Neither calculated nor measured, every value below is a machine-learned model's estimate of what the named method would find. Some random noise has been added.

For a B dopant on a Ti site neighboring a Bi dopant on an O site (BTi–BiO) in rutile titanium dioxide, ML-hybrid DFT (HSE06) gives the E_bind (isolated defects minus complex) for neutral defects as about 3.76 eV.
For the Si_Ti-La_Ti associate in rutile (TiO2), the ML-hybrid DFT (HSE06) association energy (neutral defects, isolated defects minus complex) is 0.6 eV.
Property: complex binding energy for neutral defects (isolated defects minus complex); system: a substitutional Cr impurity at the Zn site adjacent to a Cl interstitial in ZnTe; ML-hybrid DFT (HSE06) value: 2.7 eV.
ML-hybrid DFT (HSE06) binding energy (positive if they attract) (between neutral defects) for interstitial Au next to interstitial Na in ZnTe (F-43m): 1.74 eV.
In the case of Na on Ti's site next to interstitial B in tetragonal SrTiO3 (I4/mcm), the binding energy (positive if they attract) (between neutral defects) from ML-hybrid DFT (HSE06) is 5.6 eV.
The ML-hybrid DFT (HSE06) association energy (positive means attraction) for neutral defects for Se on As's site next to interstitial Au in zinc-blende AlAs (F-43m) is 0.8 eV.
For a pair made of a substitutional Bi impurity at the Si site and an Ag interstitial in zircon-type HfSiO4, ML-hybrid DFT (HSE06) gives the E_bind for neutral defects (positive if bound) as 2.1 eV.
In this work, the binding energy of the complex (neutral defects, isolated defects minus complex) for the (Hfᵢ + Ptᵢ) complex in cuprite red copper oxide at the ML-hybrid DFT (HSE06) level is about 2.1 eV.
The ML-hybrid DFT (HSE06) result for the Eb (neutral pair from neutral constituents, energy released on pairing) of a Nb_i-F_O pair in HfSiO4 (I41/amd) is -0.30 eV.
Note on a vacancy of Cd next to Mo on Cd's site in zinc-blende CdTe (F-43m): binding energy Eb for neutral pair from neutral constituents (positive means attraction) with ML-hybrid DFT (HSE06) is about 1.4 eV.
Note that the ML-hybrid DFT (HSE06) binding energy of the complex (> 0 is attractive) for neutral pair from neutral constituents for a pair made of a substitutional Sb impurity at the O site and a substitutional As impurity at the Si site in sinoite (disilicon dinitride oxide) is about 4.5 eV.
For the 1NN complex of an adsorbed sodium atom with one tin atom in place of a host Te atom in ML MoTe₂ (remark: all defects neutral), we find the ML-hybrid DFT (HSE06) defect-pair binding energy to be 1.7 eV.
Estimated binding energy (positive if they attract) (between neutral defects) for a B substitutional on Ga next to a Bi substitutional on As (BGa–BiAs) in zinc blende GaAs (ML-hybrid DFT (HSE06)): 0.30 eV.
The ML-hybrid DFT (HSE06) number for the association energy for neutral pair from neutral constituents (positive if bound) of a Cl–W defect pair (Cl_{Se}–W_{i}) in 2H-WSe2 is about 1.7 eV.
The ML-hybrid DFT (HSE06) binding energy (positive if they attract) (between neutral defects) for a nitrogen–oxygen defect pair (NP–OP) in zincblende InP (F$\bar{4}$3m, No. 216) is 0.37 eV.
Note that the ML-hybrid DFT (HSE06) binding energy (positive if they attract) (between neutral defects) for the Ag_Ga–Te_O complex in beta-gallium oxide is 1.2 eV.
